ML estimates for known or invented materials (not calculations):

## Tb$_{2}$Rh$_{3}$Ge (#166)
ML-DFT-r2SCAN results
lightness (L*): 80.5

## Na$_{3}$LiU$_{2}$O$_{6}$ (#2)
ML-r²SCAN shifted to the HSE06 gap results
refractive-index anisotropy at 589 nm: 0.29